Estimates for ideal, clean interfaces

{"formula": "Heusler Co2FeSi (111) on cubic PbTe (100)", "xc": "estimated r2SCAN+rVV10", "remark": "this method failed a lab check: work of separation", "work of separation [J/m²]": 2.09}
{"formula": "Fd-3m HfW2(111) on F-43m ZnS(110)", "xc": "estimated r2SCAN+rVV10", "remark": "this method failed a lab check: work of separation", "work of separation [J/m²]": 2.71}
{"formula": "Ni (001)/C54-structured TiSi2 (111)", "xc": "estimated r2SCAN+rVV10", "remark": "this method has passed no lab check, and failed one on pairs that react", "work of separation [J/m²]": 4.73}
{"formula": "β′-TaRu (101) on cubic ScPt (110)", "xc": "estimated r2SCAN+rVV10", "work of separation [J/m²]": 3.37}
{"formula": "orthorhombic Pd2B (101) on tetragonal TaP (101)", "xc": "estimated r2SCAN+rVV10", "work of separation [J/m²]": 2.87}
{"formula": "orthorhombic TiSi (110) on tetragonal CuGaS2 (110)", "xc": "estimated r2SCAN+rVV10", "remark": "this method failed a lab check: work of separation", "work of separation [J/m²]": 1.56}
{"formula": "hexagonal LiPd (10-10) on tetragonal AlInP2 (001) [zincblende (100)]", "xc": "estimated r2SCAN+rVV10", "remark": "this method failed a lab check: work of separation", "work of separation [J/m²]": 2.19}
{"formula": "cubic Pd3Sn (110) on hexagonal TiB2 (10-12)", "xc": "estimated r2SCAN+rVV10", "work of separation [J/m²]": 3.89}
{"formula": "tetragonal BaMoO4 (101) on trigonal SrZn2As2 (0001)", "xc": "estimated r2SCAN+rVV10", "work of separation [J/m²]": 0.58}
{"formula": "trigonal Ta2C (01-11) on C15 ZrW2 (110)", "xc": "estimated r2SCAN+rVV10", "work of separation [J/m²]": 4.36}
{"formula": "trigonal MgAl2C2 (10-11) on cubic RbCl (100)", "xc": "estimated r2SCAN+rVV10", "work of separation [J/m²]": 0.34}
{"formula": "hexagonal ZrNi3 (0001) on cubic InSb (110)", "xc": "estimated r2SCAN+rVV10", "remark": "this method failed a lab check: work of separation", "work of separation [J/m²]": 2.17}
{"formula": "hexagonal Pd2Si (0001) on Td-TaIrTe4 (001)", "xc": "estimated r2SCAN+rVV10", "work of separation [J/m²]": 1.21}
{"formula": "cubic Cu3Au (111) on cubic ZrRu (110)", "xc": "estimated r2SCAN+rVV10", "work of separation [J/m²]": 3.67}
{"formula": "trigonal ZrTe2 (0001) on orthorhombic Y3GaO6 (110)", "xc": "estimated r2SCAN+rVV10", "remark": "this method failed a lab check: work of separation", "work of separation [J/m²]": 0.43}
{"formula": "P6/mmm VB2(10-12) on P63/mmc Er(0001)", "xc": "estimated r2SCAN+rVV10", "work of separation [J/m²]": 4.05}
{"formula": "cubic NiAl (110) on A15 Nb3Au (100)", "xc": "estimated r2SCAN+rVV10", "work of separation [J/m²]": 3.57}
{"formula": "Cmcm ScGe(001) on Fd-3m Mg2GeO4(111)", "xc": "estimated r2SCAN+rVV10", "remark": "this method failed a lab check: work of separation", "work of separation [J/m²]": 2.25}
{"formula": "orthorhombic Fe3C (110) on cubic GaSb (100)", "xc": "estimated r2SCAN+rVV10", "remark": "this method failed a lab check: work of separation", "work of separation [J/m²]": 2.12}
{"formula": "hexagonal TaB2 (10-12) on B2 YAg (110)", "xc": "estimated r2SCAN+rVV10", "work of separation [J/m²]": 3.36}
{"formula": "P63/mmc Ti(10-10) on Cmmm Ta5B6(010)", "xc": "estimated r2SCAN+rVV10", "work of separation [J/m²]": 6.01}
{"formula": "hexagonal TaS2 (0001) on cubic BeS (111)A", "xc": "estimated r2SCAN+rVV10", "remark": "this method failed a lab check: work of separation", "work of separation [J/m²]": 0.7}
{"formula": "P-43m Cu3VSe4(110) on P21/c LaTaO4(100)", "xc": "estimated r2SCAN+rVV10", "work of separation [J/m²]": 0.79}
{"formula": "tetragonal BaTe2 (100) on trigonal Ag2BaS2 (0001)", "xc": "estimated r2SCAN+rVV10", "work of separation [J/m²]": 0.71}
{"formula": "I41/amd YSi2(101) on I4/mmm Pt2Si(100)", "xc": "estimated r2SCAN+rVV10", "work of separation [J/m²]": 2.91}
{"formula": "cubic TlBr (110) on cubic ZrOS (100)", "xc": "estimated r2SCAN+rVV10", "work of separation [J/m²]": 1.22}
{"formula": "Ti (0001)/WB (110)", "xc": "estimated r2SCAN+rVV10", "remark": "this method has passed no lab check, and failed one on pairs that react", "work of separation [J/m²]": 5.14}
{"formula": "bcc W (111) on hexagonal K3P (10-10)", "xc": "estimated r2SCAN+rVV10", "remark": "this method failed a lab check: work of separation", "work of separation [J/m²]": 1.11}
{"formula": "P63/mmc Co(0001) on P63/mmc Li3P(0001)", "xc": "estimated r2SCAN+rVV10", "remark": "this method failed a lab check: work of separation", "work of separation [J/m²]": 1.73}
{"formula": "Sr(001) on LaOBr(001) (matlockite structure)", "xc": "estimated r2SCAN+rVV10", "remark": "this method failed a lab check: a work of adhesion's change between two substrates", "work of separation [J/m²]": 0.37}
{"formula": "Cd(0001) on HfO2(210) (polar orthorhombic hafnia structure)", "xc": "estimated r2SCAN+rVV10", "remark": "this method failed a lab check: a work of adhesion's change between two substrates", "work of separation [J/m²]": 0.74}
{"formula": "P63/mmc Ti2AlN(0001) on P-3m1 Hf2N2S(0001)", "xc": "estimated r2SCAN+rVV10", "remark": "this method failed a lab check: work of separation", "work of separation [J/m²]": 3.47}